- Ba3As2 (R-3): ML-r2SCAN+rVV10 (remark: without LO-TO splitting) highest zone-center phonon frequency 143 cm⁻¹
- a-Se-S-As-Si (29 at.% S, 14 at.% As and 5 at.% Si, balance Se): ML-r2SCAN+D3 (remark: a learned potential made the glass) formation energy -0.04 eV/atom
- In0.1875Ga0.8125As0.9375P0.0625/AlAs0.75Sb0.25 on In0.375Ga0.625As(001): ML-HSE06 + spin-orbit coupling (remark: this method failed a lab check) electron barrier from the first layer into the second 0.53 eV
- TiGa2Sr4TeO12 (P-31c): ML-DFT (r2SCAN) electronic permittivity by r2SCAN 4.34
- Zr5Cu6Te3PdS10 (I-42m): ML-r2SCAN+rVV10, quasi-harmonic to first order mean linear thermal expansion at 300 K by r2SCAN 9.2 10⁻⁶/K
- amorphous Sn44Ga33In23 oxide: ML-r2SCAN+rVV10 (remark: a learned potential made the glass) Young's modulus 124 GPa
- HfPbRa2O6 (Fm-3m), radium-on-hafnium antisite defect (RaHf): ML-r2SCAN with HSE06 band edges (remark: further charges may be stable) transition level above valence band (0/-1) 0.94 eV
- InCuGeSe4 (I-4), interstitial hydrogen (H_i), optimal growth conditions for forming the defect: ML-r2SCAN+rVV10 with HSE06 band edges (remark: further charges may be stable) formation energy with Fermi level in mid gap 1.52 eV
- GaNiCoMg (F-43m): ML-DFT (r2SCAN) shear modulus 72 GPa
- MgTeS (P213): ML-DFT (r2SCAN) (remark: without LO-TO splitting) highest zone-center phonon frequency 311 cm⁻¹
- BiCu4InCr2P2 (Imm2): ML-r2SCAN+rVV10 formation energy -0.12 eV per atom
- Pt(111) grown on Au(100), fit 2: ML-r2SCAN+rVV10 (remark: this method failed a lab check) work of separation 3.16 J/m²